Estimates, from a fitted model

# ML-estimated fundamental gap [eV]; ML-estimated melting temperature [K]
YCuTe1.9S0.1 is 0.8 1409
O3Sb2Cl6.68I2.32 is 2.0 392
Cu3P0.88Sb0.12Te4 is 0.69 880
Pb0.87Ba0.13TiO3 is 3.6 1414
Bi1 Ga1 O9 Tb4 is 3.5 1908
Al0.97Ga0.03CuSe2 is 2.6 1421
Ca2ZnAs2 is 1.5 1558
Ta2Pd0.94Pt0.06S6 is 0.78 1524
Cd0.5Mg0.5Te is 2.4 1254
Li2Ga2ZrS6 (Fdd2) is 2.7 1193
Ce4 In1 S9 Sb1 is 1.9 1621
Sr1.812F0.19H2.428Br is 3.7 1125
Ge0.97Si0.03O2 is 4.9 1357
BiTe0.8Se0.2Br is 0.65 764
Ba3 Cr2 Mo1 S9 is 1.0 1425
Cs2 H6 O19 P10 is 6.7 526